Calculated results with some random noise added

At the approximate HSE06 level, the (F_{O}–Mg_{Al}) defect complex in rhombohedral perovskite lanthanum aluminate shows a binding energy (positive if they attract) (F_O(+1) + Mg_Al(+1) → F_O–Mg_Al(+2)) of -0.11 eV.
According to approximate HSE06, the (Ga_{Al}–N_{O}) defect complex in theta-alumina has a binding energy (positive if they attract) (Fermi level at the valence band's top) of -1.1 eV.
At the approximate r2SCAN level, migration of the F_{O}–V_{O} pair in tetragonal zirconia (q=+1) (remark: At the highest saddle the closed shell isn't the lowest electronic state) shows a migration barrier (within the (0 0 1) plane) of 1.71 eV.
According to approximate HSE06, the (P_{Te}–V_{Te}) defect complex in zinc-blende ZnTe (remark: the host may rearrange around P_Te–v_Te(-1); P_Te–v_Te can rearrange into a lower defect) has a transition level above valence band (+1/-1) of 1.05 eV.